Approximate values from a learned model for materials that may not exist (not calculations).

compound & symmetry & method & remark & result \\
\hline
AlGaTbNdS6 & P-1 & ML-r2SCAN & without LO-TO splitting & ω_max(Γ) 439 cm^-1 \\
Ru in Mo at 500 K & - & ML-r2SCAN & - & ΔG_seg (bulk → GB) -0.98 eV \\